Machine-learning estimates, not calculations

Q: What does ML-predicted r2SCAN+rVV10 give for an orthorhombic V$_2$MoO$_8$ (010)/t-ZrO$_2$ (100) junction?
A: The work of separation is 1.4 J/m².

Q: What does ML-predicted r2SCAN+rVV10 give for a monoclinic Ta$_2$Se$_3$ (10-1)/WC-type ZrTe (10-10) junction?
A: The work of separation is 0.31 J/m².

Q: What does ML-predicted r2SCAN+rVV10 give for a hexagonal Hf$_5$Si$_3$ (0001)/rhombohedral CdCl$_2$ (0001) junction (remark: this method failed a lab check: work of separation)?
A: The work of separation is 1.51 J/m².

Q: What does ML-predicted r2SCAN+rVV10 give for P-6m2 GaSe(0001) on Fm-3m LaN(100)?
A: The work of separation is 0.47 J/m².

Task: estimate the ML-predicted r2SCAN+rVV10 result for a hexagonal Zr$_5$Ge$_3$ (10-10)/rhombohedral AgScO$_2$ (0001) junction (remark: this method failed a lab check: work of separation).
Answer: work of separation 2.81 J/m²

Task: estimate the ML-predicted r2SCAN+rVV10 result for a CdI2-type PdTe$_2$ (0001)/cubic CoAl (111) junction.
Answer: work of separation 3.28 J/m²

Task: estimate the ML-predicted r2SCAN+rVV10 result for a body-centered cubic V (100)/tetragonal ZnGeP$_2$ (110) junction (remark: this method failed a lab check: work of separation).
Answer: work of separation 3.71 J/m²

Task: estimate the ML-predicted r2SCAN+rVV10 result for a tetragonal InGaAs$_2$ (100) [zincblende (110)]/1:2 ordered perovskite Ba$_3$MgNb$_2$O$_9$ (11-20) junction.
Answer: work of separation 0.99 J/m²

Q: What does ML-predicted r2SCAN+rVV10 give for a 1T-PtTe$_2$ (0001)/hexagonal CaAgAs (0001) junction (remark: this method failed a lab check: work of separation)?
A: The work of separation is 0.7 J/m².

Q: What does ML-predicted r2SCAN+rVV10 give for a cubic Laves phase LuIr$_2$ (111)/tetragonal TiAl$_3$ (001) junction?
A: The work of separation is 4.7 J/m².

Q: What does ML-predicted r2SCAN+rVV10 give for Pnma BaCO3(100) on P-3m1 MgBe2N2(0001)?
A: The work of separation is 0.6 J/m².

Task: estimate the ML-predicted r2SCAN+rVV10 result for a rhombohedral Sb$_2$Te$_3$ (0001)/rhombohedral B (10-11) junction.
Answer: work of separation 1.63 J/m²

Task: estimate the ML-predicted r2SCAN+rVV10 result for Pm-3m NbIr3(110) on I-4 Cu2ZnSnSe4(100) (remark: this method failed a lab check: work of separation).
Answer: work of separation 2.87 J/m²

Q: What does ML-predicted r2SCAN+rVV10 give for Sn (100) on PbF$_2$ (111) (remark: this method failed a lab check: a work of adhesion's change between two substrates)?
A: The work of separation is 0.44 J/m².

Q: What does ML-predicted r2SCAN+rVV10 give for a rhombohedral B$_{13}$C$_2$ (0001)/cubic TiIr$_3$ (111) junction?
A: The work of separation is 5.81 J/m².

Q: What does ML-predicted r2SCAN+rVV10 give for a tetragonal TiAl (110)/cubic K$_2$O (111) junction (remark: this method failed a lab check: work of separation)?
A: The work of separation is 0.48 J/m².

Q: What does ML-predicted r2SCAN+rVV10 give for a rhombohedral RbHoSe$_2$ (10-14)/cubic perovskite RbCaF$_3$ (110) junction?
A: The work of separation is 0.63 J/m².

Q: What does ML-predicted r2SCAN+rVV10 give for an orthorhombic ZrPtGe (001)/cubic HfC (100) junction?
A: The work of separation is 2.41 J/m².

Q: What does ML-predicted r2SCAN+rVV10 give for a hexagonal MoC (10-11)/Cu3Au-type VIr$_3$ (100) junction?
A: The work of separation is 5.16 J/m².

Task: estimate the ML-predicted r2SCAN+rVV10 result for P4/mbm Mo3B2(201) on P3121 Te(10-10) (remark: this method failed a lab check: work of separation).
Answer: work of separation 2.31 J/m²

Task: estimate the ML-predicted r2SCAN+rVV10 result for R-3 ZnSnF6(01-12) on Pnma Ca2SiO4(010).
Answer: work of separation 1.31 J/m²

Q: What does ML-predicted r2SCAN+rVV10 give for a hexagonal Ta$_2$GaC (0001)/tetragonal AgTcO$_4$ (101) junction (remark: this method failed a lab check: work of separation)?
A: The work of separation is 3.93 J/m².

Task: estimate the ML-predicted r2SCAN+rVV10 result for a cubic BaNbO$_3$ (100)/orthorhombic RuAs$_2$ (101) junction (remark: this method failed a lab check: work of separation).
Answer: work of separation 2.17 J/m²

Task: estimate the ML-predicted r2SCAN+rVV10 result for Rh (111) on Sn-ended SrSnO$_3$ (010) (remark: this method failed a lab check: a work of adhesion's change between two substrates).
Answer: work of separation 2.18 J/m²

Task: estimate the ML-predicted r2SCAN+rVV10 result for Cmcm TaB(111) on P-31m CdAs2O6(10-12) (remark: this method failed a lab check: work of separation).
Answer: work of separation 2.68 J/m²

Task: estimate the ML-predicted r2SCAN+rVV10 result for Pmn21 WTe2(001) on P4/mbm Nb3Si2(110).
Answer: work of separation 1.36 J/m²

Q: What does ML-predicted r2SCAN+rVV10 give for Ag (001) on MgB-ended MgB$_2$ (10−14) (remark: this method has passed no lab check, and failed one on pairs that react)?
A: The work of separation is 1.99 J/m².

Q: What does ML-predicted r2SCAN+rVV10 give for a hexagonal LaZn$_5$ (0001)/L12 VRh$_3$ (110) junction?
A: The work of separation is 3.94 J/m².

Q: What does ML-predicted r2SCAN+rVV10 give for an orthorhombic ScAlO$_3$ (001)/tetragonal InGaAs$_2$ (100) [zincblende (110)] junction?
A: The work of separation is 0.87 J/m².

Q: What does ML-predicted r2SCAN+rVV10 give for Li (110) on Mg-ended KMgF$_3$ (001) (remark: this method failed a lab check: a work of adhesion's change between two substrates)?
A: The work of separation is 0.59 J/m².

Q: What does ML-predicted r2SCAN+rVV10 give for a rhombohedral KHoS$_2$ (10-14)/cuprite Cu$_2$O (110) junction?
A: The work of separation is 1.29 J/m².

Task: estimate the ML-predicted r2SCAN+rVV10 result for a cubic PdCu$_3$ (100)/spinel MgSc$_2$S$_4$ (100) junction (remark: this method failed a lab check: work of separation).
Answer: work of separation 1.54 J/m²